Machine-learning estimates, not calculations

Calculations on Sn on Ga's site next to interstitial N in wurtzite GaN (P63mc) with ML-estimated HSE06 yield a binding energy (positive if they attract) (between neutral defects) of 1.28 eV. With surrogate HSE06, we obtain for the Se–vacancy complex (SeSi–VSi) in 3C-SiC (No. 216) a binding energy (positive if they attract) (Fermi level at the conduction band's bottom) of 1.84 eV.